Estimates from a network trained on simulations for known or invented materials (not calculations)

crystal & method & result \\
\hline
MgTe/Hg0.6875Cd0.3125Te on Zn0.3125Mg0.6875Te(001) & ML-HSE06 + SOC & predicted band gap E$_g$ of Hg$_{0.6875}$Cd$_{0.3125}$Te 0.176 eV \\
junction between Al$_{0.0625}$In$_{0.9375}$P and AlSb$_{0.5625}$As$_{0.4375}$, (001) orientation, at the in-plane lattice constant of GaAs & ML-HSE06 + SOC & predicted band gap E$_g$ of AlAs$_{0.4375}$Sb$_{0.5625}$ 1.06 eV \\